Predictions of a model fitted to DFT for real and hypothetical materials (not first-principles results)

Calculations on AlZnNaF₆ in #163 with ML-r2SCAN yield a vibrational free energy F_vib at T = 200 K of 44.7 meV/atom.

With ML-r2SCAN, we obtain for In₄Sc₂O₉ in #165 a vibrational free energy F_vib at T = 200 K of 52.6 meV/atom.

With ML-r2SCAN, we obtain for Ni₂VAl₁₄ in #38 a vibrational free energy F_vib at T = 200 K of 32.8 meV/atom.

With ML-r2SCAN, we obtain for Sr6Mg2ZnAs6 in Cmc21 a vibrational free energy F_vib at T = 200 K of -2.7 meV/atom.